formula, space group, functional, bulk modulus [GPa]
AsMnGe, P4/nmm, ML-r²SCAN, 62
rhombohedral MnHg8N14S, R-3, ML-r²SCAN+rVV10, 40.6
triclinic Sc4Ru2ZnFe, P1, ML-r²SCAN, 108
Ta4MoPd3, P4/mmm, ML-r²SCAN, 222